Estimated by a model fitted to DFT

When NiSi(210) with a Cr(110) overlayer is calculated with surrogate r²SCAN+rVV10 (remark: this method has passed no lab check, and failed one on pairs that react), the reversible work per unit area to separate the interface into two free surfaces is 3.7 J/m². When Pm-3m RuAl(110) on Pm-3m LuPd(111) is calculated with surrogate r²SCAN+rVV10, the work per unit area to separate the interface into two free surfaces is 3.4 J/m².